Surrogate-model predictions

surrogate HSE06 gives Cd in place of one Hf atom paired with Ga substituting for Hf in Hf0.5Zr0.5O2 in hafnia's polar orthorhombic form, with Hf and Zr in alternate (001) planes a binding energy (positive if they attract) (Fermi level at mid-gap) of -0.09 eV.

ML-HSE06 predicts that substitutional Li on the Zr site with an interstitial Li atom as its nearest neighbour in monoclinic ZrO2 has an energy gain upon Li_Zr(-1) + Li_i(+1) → Li_Zr–Li_i(0) of 1.15 eV.